compound, symmetry, method, average electron effective mass [mₑ]
bismuth molybdenum oxide (BiMoO4), "R-3m, #166", ML-r2SCAN, 1.10
La5As2O10Cl, C2/m, ML-r2SCAN, 1.27
Cs2Gd2NpS6, C2/m, ML-r2SCAN+rVV10, 7.4
barium lanthanum copper oxide (BaLa4Cu5O12), "P4/m, #83", ML-r2SCAN, 1.43